# Properties predicted by machine learning for materials that may not exist (not calculations)

[ML-HSE] triclinic C28H20N4O10 [P-1]: predicted E_g^SOC = 3.0 eV
[ML-r²SCAN] monoclinic Zn5In2 [C2/c]: ρλ product along the best axis = 10 ×10⁻¹⁶ Ω m²
[ML-r²SCAN+rVV10 shifted to the HSE06 gap] rhombohedral Cu3Rb3Sb2 [R-3m]: n_c(589 nm) = 3.3
[ML-r²SCAN] tetragonal RhZrCa2 [P4/mmm]: cohesive energy with SOC = 4.0 eV/atom